ZnSCl2 (C2) by ML-HSE06 → estimated electronic band gap 4.04 eV
Li2O2 (Cmce) by ML-GW (G₀W₀@r²SCAN) → estimated electronic band gap 6.86 eV
Si2B3O7N (R32) by ML-HSE06 → estimated electronic band gap 7.15 eV
Sc2TeS2 (R3m) by ML-DD-RSH-CAM with spin-orbit coupling → estimated electronic band gap 1.34 eV
SnBiCsTe3 (P21/m) by ML-HSE06 → estimated electronic band gap 1.26 eV
CaNiFeO(AsO4)2 (Pnma) by ML-HSE06 → estimated electronic band gap 1.63 eV
C16H15F6N2P (P-1) by ML-HSE06 → estimated electronic band gap 3.90 eV
Al2Ag5F12 (C2/m) by ML-GW (G₀W₀@HSE06) → estimated electronic band gap 3.48 eV
CdMg2Te3 (Cmc21) by ML-HSE06 → estimated electronic band gap 2.79 eV
Ti3Cu3Ge2Si (P-62m) by ML-HSE06 → estimated electronic band gap 0.00 eV
TiPb2O6 (Pbcn) by ML-HSE06 → estimated electronic band gap 2.17 eV
SrNbWO6 (P212121) by ML-GW (G₀W₀@r²SCAN) → estimated electronic band gap 1.03 eV
Zr3N4 (Cmcm) by ML-HSE06 → estimated electronic band gap 0.89 eV
BaZr2N4 (Fd-3m) by ML-HSE06 → estimated electronic band gap 0.30 eV
Ti7V16CO56 (P1) by ML-HSE06 → estimated electronic band gap 3.20 eV
YAlTeS3 (P-31m) by ML-HSE06 → estimated electronic band gap 1.24 eV